SrTe2 [I4/mcm] by ML-r2SCAN + SOC -> valence spin splitting coefficient α 0.0000 eV Å
SnO2 [#164], F substituting for O (F_O), in the growth that favours it most by ML-r2SCAN+rVV10 with HSE06 band edges (remark: further charges may be stable) -> formation energy with Fermi level at valence band top (charge 0) 0.75 eV
Al2AsP [#160] by ML-DFT-r2SCAN -> size of hydrostatic d 0.09 pC/N
HgPtF6 [P-31c] by ML-r2SCAN shifted to the HSE06 gap -> refractive index at long wavelengths 1.77